# Approximate values from a learned model for known or invented materials (not calculations)

compound & space group & case & method & remark & result \\
\hline
a-(ZnO)$_{0.895}$(In$_2$O$_3$)$_{0.105}$ & - & - & ML-r2SCAN with HSE06's shift & a learned potential made the glass; this method failed a lab check & predicted Tauc gap 1.99 eV \\
TlCu$_2$SiS$_4$ & I222, No. 23 & - & ML-HSE06 & - & predicted band gap 0.00 eV \\
a-Si$_{0.92}$La$_{0.08}$O$_{1.425}$N$_{0.356}$ & - & - & an ML model of a learned potential & - & density 2.78 g/cm³ \\
SrAl2Te4 & Cccm & (010) surface, from the bulk band edges & ML-r2SCAN+rVV10 & - & ionization potential 4.26 eV \\
ML Bi$_2$Te$_3$/Ru(0001) & - & - & ML-r2SCAN+rVV10 with HSE06 band edges & this method failed a lab check & electron barrier -0.72 eV \\
Rb$_4$Sc$_3$AlCu$_4$O$_{12}$ & P$\bar{1}$, No. 2 & - & ML-r2SCAN & - & electron effective mass 5.6 m_e \\
Lu$_3$Bi$_2$Sb$_4$As & C2/m, No. 12 & - & ML-PBEsol & - & resistivity at 300 K 37.6 μΩ cm \\
Co(0001) on C-ended W2C(110) (ζ-Fe2N structure) & - & - & ML-r2SCAN+rVV10 & this method failed a lab check & work of separation 3.59 J/m² \\
InGeH$_3$CO$_3$ & P$\bar{3}$1c, No. 163 & - & ML-HSE06 & - & predicted band gap 4.40 eV \\
ZnCr$_2$TiO$_6$ & R3, No. 146 & - & ML-r2SCAN+U & - & electron effective mass 4.1 m_e \\
Rb$_3$IrO$_4$ & I4/mmm, No. 139 & (310)-oriented surface & ML-r2SCAN & - & ionization potential 2.45 eV \\
HfTaN$_3$ & Pnma, No. 62 & (100)-oriented surface & ML-r2SCAN & - & surface energy 1.33 J/m2 \\
Ga$_2$O(PO$_4$) & P$\bar{1}$, No. 2 & - & ML-r2SCAN & - & electron effective mass 0.92 m_e \\
ZnTe/Ga$_{0.875}$Al$_{0.125}$Sb heterojunction on InP(001) & - & - & ML-HSE06+SOC & this method failed a lab check & hole barrier from the first layer into the second -0.76 eV \\
amorphous SiSrTiON (26.1 at.% Si, 10 at.% Sr, 2.3 at.% Ti, 51.1 at.% O and 10.5 at.% N) & - & - & an ML model of a learned potential & - & density 3.09 g/cm³ \\
FePdSe & P4/nmm, No. 129 & (110)-oriented surface & ML-LDA & - & surface energy 0.91 J/m2 \\
Al3Sn5F19 & I4cm & - & ML-r2SCAN & - & electron effective mass 1.57 m_e \\
Y2Cu2As & Cmmm & - & ML-r2SCAN & - & bulk modulus 86 GPa \\
Rb$_3$Mg$_2$Ge$_5$ & Cm, No. 8 & - & ML-LDA & - & shear modulus 14.6 GPa \\
LaPt2 on Ge(111) & - & - & ML-r2SCAN with HSE06 band edges & this method failed a lab check & electron barrier 0.51 eV \\
Ni$_3$Be$_2$Si$_2$ & R$\bar{3}$m, No. 166 & - & ML-r2SCAN & - & resistivity at 300 K 7.2 μΩ cm \\
a-(HfO$_2$)$_{0.95}$(WO$_3$)$_{0.05}$ & - & - & ML-r2SCAN+rVV10 & a learned potential made the glass & Young's modulus 140 GPa \\
SrTh$_3$CP$_3$ & I4/mmm, No. 139 & (114)-oriented surface & ML-RPBE & - & adsorption energy of H by RPBE -0.31 eV \\
Cu2SiTe3 & Cc & interstitial H & ML-DD-RSH-CAM & further charges may be stable & transition level above valence band (0/-1) 0.13 eV \\